At the ML-r2SCAN level, Si0.46Al0.38Sc0.16O1.3N0.29 glass (remark: a learned potential made the glass) shows an estimated gap with tail states of 3.40 eV.
At the ML-HSE06 level, Ta0.47Si0.46Sc0.07O1.34N0.57 glass (remark: a learned potential made the glass) shows an estimated gap with tail states of 3.43 eV.
According to ML-HSE06, Se73Ga20Si7 glass (remark: a learned potential made the glass) has an estimated gap without tail states of 2.04 eV.
At the ML-r2SCAN level, amorphous Mg52Si36Ta12 oxide (remark: a learned potential made the glass) shows an estimated gap with tail states of 4.17 eV.
At the ML-HSE06 level, Se40As29Sb19Si12 glass (remark: a learned potential made the glass) shows an estimated gap without tail states of 1.89 eV.
According to ML-HSE06, amorphous Si63Ta37 oxide (remark: a learned potential made the glass) has an estimated gap with tail states of 5.23 eV.
According to ML-HSE06, Si0.71Al0.21Ta0.08O1.69N0.17 glass (remark: a learned potential made the glass) has an estimated gap with tail states of 4.52 eV.
According to ML-r2SCAN, Si0.88Mg0.12ON0.59 glass (remark: a learned potential made the glass) has an estimated gap with tail states of 3.56 eV.
At the ML-HSE06 level, As52Se48 glass (remark: a learned potential made the glass) shows an estimated gap without tail states of 2.07 eV.
According to ML-HSE06, S71Sb20Si9 glass (remark: a learned potential made the glass) has an estimated gap without tail states of 2.40 eV.
At the ML-HSE06 level, Al0.38La0.3Sc0.27Y0.05O1.37N0.09 glass (remark: a learned potential made the glass) shows an estimated gap with tail states of 4.49 eV.
At the ML-r2SCAN level, Al2O3–La2O3–SiO2 glass (55 mol% Al2O3, 25.2 mol% La2O3, 19.8 mol% SiO2) (remark: a learned potential made the glass) shows an estimated gap with tail states of 4.23 eV.
According to ML-HSE06, amorphous Sb30Ga12Si58 (remark: a learned potential made the glass) has an estimated gap without tail states of 1.69 eV.
At the ML-HSE06 level, amorphous Mg35Ta29Sr27Si9 oxide (remark: a learned potential made the glass) shows an estimated gap with tail states of 5.09 eV.
According to ML-r2SCAN, amorphous Si52La40Ta8 oxide (remark: a learned potential made the glass) has an estimated gap with tail states of 4.41 eV.
At the ML-r2SCAN+D3 level, S62Sb19Se13Ga6 glass (remark: a learned potential made the glass) shows an estimated gap without tail states of 1.31 eV.